At the ML-r²SCAN+rVV10 level, the Mg₂GeO₄ (111) [Fd-3m]/SiO₂ (01-11) [P3₂21] interface (remark: this method failed a lab check) shows an ideal work of separation (W_sep) of 3.08 J m⁻².
At the ML-r²SCAN+rVV10 level, Im-3m Mo(111) on P63/mmc Ru(10-10), fit 3 (remark: this method failed a lab check) shows an ideal work of separation (W_sep) of 5.38 J m⁻².
At the ML-r²SCAN+rVV10 level, the HfS₃ (001) [P2₁/m]/Nb₃Au (110) [Pm-3n] interface (remark: this method failed a lab check) shows an ideal work of separation (W_sep) of 3.29 J m⁻².
At the ML-r²SCAN+rVV10 level, the MgGeAs₂ (110) [I-42d]/V₂O₅ (001) [P2₁/m] interface (remark: this method failed a lab check) shows an ideal work of separation (W_sep) of 1.09 J m⁻².
At the ML-r²SCAN+rVV10 level, the NaCl (110) [Fm-3m]/RuGa₂ (010) [Fddd] interface (remark: this method failed a lab check) shows an ideal work of separation (W_sep) of 0.58 J m⁻².
At the ML-r²SCAN+rVV10 level, the MgF₂ (100) [P4₂/mnm]/ZnSe (110) [F-43m] interface (remark: this method failed a lab check) shows an ideal work of separation (W_sep) of 0.28 J m⁻².
According to ML-r²SCAN+rVV10, the Mo (100) [Im-3m]/LaCuO₃ (01-12) [R-3c] interface (remark: this method failed a lab check) has an ideal work of separation (W_sep) of 6.21 J m⁻².
According to ML-r²SCAN+rVV10, the Co₂MnSn (100) [Fm-3m]/Y₂BiO₂ (103) [I4/mmm] interface (remark: this method failed a lab check) has an ideal work of separation (W_sep) of 2.20 J m⁻².